- orthorhombic Pd$_{2}$CaAl [No. 63]: ML-DFT (r2SCAN) mean atomic volume 19.4 Å^3/atom
- tetragonal KGaTe$_{2}$ [No. 122]: ML-HSE06+D3 mean atomic volume 34.0 Å^3/atom
- rhombohedral BiIrS$_{2}$ [No. 166]: ML-r²SCAN+D4 mean atomic volume 21.8 Å^3/atom
- Sn2V4O13 [C2/m]: ML-DFT (r2SCAN) mean atomic volume 13.1 Å^3/atom
- CsZn4P3 [Cmcm]: ML-DFT (r2SCAN) mean atomic volume 21.2 Å^3/atom
- SrPdAl5 [Cmcm]: ML-DFT (r2SCAN) mean atomic volume 19.5 Å^3/atom
- Nb2Pd9Bi [P4/mmm]: ML-DFT (r2SCAN) mean atomic volume 16.0 Å^3/atom
- orthorhombic LaTiO [No. 63]: ML-DFT (PBEsol) mean atomic volume 17.7 Å^3/atom
- NaLa4AlCdS9 [C2/c]: ML-r²SCAN+rVV10 mean atomic volume 23.2 Å^3/atom
- hexagonal LaScSiSe$_{5}$ [No. 189]: ML-r²SCAN+rVV10 mean atomic volume 24.9 Å^3/atom
- tetragonal Ag$_{3}$SbP$_{2}$ [No. 122]: ML-r²SCAN+rVV10 mean atomic volume 20.6 Å^3/atom
- tetragonal HgMg$_{2}$ZnTe$_{4}$ [No. 115]: ML-r²SCAN+rVV10 mean atomic volume 32.1 Å^3/atom